Machine-learning estimates, not calculations

garnet Y3Al5O12 (Ia-3d, no. 230), interstitial Ga (Ga_i) diffusion, 3+ charge state by surrogate r2SCAN meta-GGA -> migration barrier 0.83 eV
ZnTe (F-43m), S migration by the interstitial mechanism, zinc-blende, charge 0 by ML-predicted r2SCAN meta-GGA -> migration barrier 0.55 eV
α-quartz germanium(IV) oxide (P3_121, no. 152), interstitial Mn (Mn_i) diffusion, 4+ charge state by ML-predicted r2SCAN meta-GGA -> migration barrier 0.82 eV
wurtzite zinc monoxide (P6_3mc, no. 186), vacancy-assisted diffusion of substitutional Se on O sites, 2+ charge state by estimated r2SCAN meta-GGA -> migration barrier 1.7 eV